Surrogate-model predictions

[ML-predicted r²SCAN+rVV10] TcP3(100)/LiCl(100) interface: work of separation = 0.23 J/m²
[ML-predicted r²SCAN+rVV10] P63/mmc Hf(0001) on Pm-3m SrTiO3(100) (remark: this method failed a lab check: work of separation): work of separation = 2.97 J/m²